# Surrogate-model predictions

According to ML-DFT (r2SCAN), Sr at infinite dilution in Pd has an E<sub>sol</sub> relative to the pure solute element of -0.58 eV.
At the ML-HSE06 + SOC level, Al0.4375Ga0.5625Sb/InP on InAs(001) (remark: this method failed a lab check) shows a ΔE<sub>c</sub> (InP relative to Al<sub>0.4375</sub>Ga<sub>0.5625</sub>Sb) of -0.83 eV.
At the ML-r2SCAN+rVV10 level, C9F9ClAuO5 [P-1] shows an effective mass of a hole (m*<sub>h</sub>) of 9.8 m₀.
At the ML-r2SCAN with HSE06 band edges level, tin-site vanadium in Zn<sub>2</sub>SnSiP<sub>4</sub> [I-4, no. 82] (remark: further charges may be stable) shows a (1+/0) CTL above the VBM of 0.18 eV.